# Properties predicted by machine learning for known or invented materials (not calculations)

formula, space group, case, theory, remark, result
film of a-La0.6Hf0.4O1.7 on ML MoS2, -, -, ML-r2SCAN with hybrid band edges, a learned potential made the glass; this method failed a lab check, "conduction band offset (CBO, La0.6Hf0.4O1.7 minus MoS2) 3.55 eV"
Ca2CoSeO6, P21/c, -, ML-r2SCAN+U and HSE06, -, electronic contribution to the dielectric constant 3.98
triclinic P12H16I2O3S, P1, -, ML-r2SCAN+rVV10, -, effective mass of a hole (m*_h) 5.1 mₑ
rhombohedral ordered Rb0.5Li0.5V3Cu4O12, R3, -, ML-r2SCAN, -, electronic contribution to the dielectric constant 4.95
W, -, dilute limit of Te doping, ML-r2SCAN, -, heat of solution with respect to the pure elemental solute 3.34 eV
ZnIn2O4, Pnma, "In and Zn on each other's sites, charge: 0", ML-r2SCAN, -, energy cost of swapping two nearby atoms 1.24 eV
(01-1)-oriented triclinic Hf3InSnF16 surface, P-1, -, ML-r2SCAN, -, surface energy per unit area 0.19 J m-2
AlPSb (Sb content 50%)/In0.4375Al0.5625As0.5Sb0.5 heterojunction grown on GaSb(001), -, -, ML-HSE06 with spin–orbit coupling, this method failed a lab check, conduction band offset (In0.4375Al0.5625As0.5Sb0.5 relative to AlP0.5Sb0.5) 0.17 eV
Pnma Cr3C2(001) on Fd-3m MgAl2O4(100), -, -, ML-r2SCAN+rVV10 with HSE06 band edges, this method failed a lab check, n-type Schottky barrier 2.87 eV
tetragonal Sm2Ti2O5S2, I4/mmm, Al substitutional on Ti (Al_Ti), ML-r2SCAN with HSE06 band edges, further charges may be stable; 4f levels left out, (0/-1) CTL above the VBM 0.03 eV
monoclinic TlBi5S8, Pc, -, ML-HSE06, -, predicted VBM–CBM gap 1.63 eV
trigonal Ba5Ga8Sn15O40, P-3m1, -, ML-r2SCAN+U and PBEsol+U, -, static k value 11.5
rock-salt GdSb (100) on top of cubic Na2Se (111), -, -, ML-r2SCAN+rVV10, this method failed a lab check, ideal work of separation (W_sep) 0.45 J m-2
ScVCu4Al2, I41/amd, -, ML-r2SCAN, -, electrical resistivity at 300 K 36.7 uOhm cm
(010)-oriented orthorhombic SrLaCuTeS2 surface, Cmcm, from the bulk band edges, ML-HSE06, -, ionisation energy 3.41 eV
monoclinic U3Al2Ga2GeAs, P2/m, -, ML-r2SCAN, -, formation energy per atom -0.49 eV per atom